Estimated by a model fitted to DFT

When a complex of Ba in place of one Ga atom and interstitial C in wurtzite GaN is calculated with ML-estimated HSE06, the binding energy evaluated at mid-gap is 1.38 eV.

When iodine in place of one oxygen atom next to tin in place of one silicon atom in orthorhombic Si2N2O is calculated with ML-HSE06, the reaction energy gain for I_O(+2) + Sn_Si(0) + h⁺ → I_O–Sn_Si(+3) is 0.56 eV.